Estimated by a model fitted to DFT

- Al(001) on Ta-ended TaN(0001) (tungsten carbide structure): estimated r2SCAN+rVV10 (remark: this method has passed no lab check, and failed one on pairs that react) separation work 4.51 J/m^2
- hexagonal Zr<sub>2</sub>InN(10-10) with a cubic Cu(111) overlayer: estimated r2SCAN+rVV10 ideal work of separation (W<sub>sep</sub>) 1.95 J/m^2